Surrogate-model predictions for known or invented materials.

Calculations on La3IrCu2Sn3 (space group P-62m) with ML-HSE06 yield a predicted band gap of 0.00 eV.